Output of a DFT surrogate (not calculations).

compound & symmetry & theory & volume-specific absorption cross-section σ_abs/V of a small sphere in H₂O (400–700 nm) [μm²/μm³] \\
\hline
Al₃Zr₂Ge & Pmm2 & ML-r2SCAN meta-GGA & 11 \\